Machine-learning estimates, not calculations

formula & symmetry & system & method & remark & result \\
\hline
β-Ga2O3 & - & nearest-neighbour configuration of the N_i defect and substitutional Nb on the Ga site & surrogate HSE06 & shallow levels aren't counted & 0/-1 thermodynamic level below the CBM 0.14 eV \\
cubic diamond (carbon) & - & substitutional vanadium dopant paired with a hydrogen interstitial defect & ML-estimated HSE06 & shallow levels aren't counted & transition level below conduction band (+2/+1) 4.6 eV \\
CaF2 & Fm-3m & Nb on Ca's site next to interstitial H & ML-HSE06 & shallow levels aren't counted & +2/+1 transition level relative to the CBM (downward) 4.3 eV \\
monoclinic HfO2 & P21/c & As replacing an O atom paired with a W atom occupying a Hf site & ML-HSE06 & shallow levels aren't counted & transition level below conduction band (+3/+1) 4 eV \\
rutile TiO2 & - & Ta_Ti-Fe_i complex & surrogate HSE06 & shallow levels aren't counted & E_C − ε(+4/+3) 2.38 eV \\
HfZrO4 & Pc & Ga atom occupying an O site next to Ge substituting for Zr, an ordered alloy & ML-predicted HSE06 & shallow levels aren't counted & transition level below conduction band (-2/-3) 0.92 eV \\
rhombohedral LaAlO3 & - & nearest-neighbour configuration of one In atom in place of a host La atom and K at an interstitial site & surrogate HSE06 & shallow levels aren't counted & +2/+1 level below the conduction band minimum 5.21 eV \\
4H-SiC & P63mc & Al_Si-Co_i pair & ML-HSE06 & shallow levels aren't counted & charge transition level (0/-1) below the conduction band minimum 0.13 eV \\
hexagonal La2O3 & P-3m1 & V_O defect immediately neighbouring B occupying one La site & ML-estimated HSE06 & shallow levels aren't counted & transition level below conduction band (0/-1) 0.79 eV \\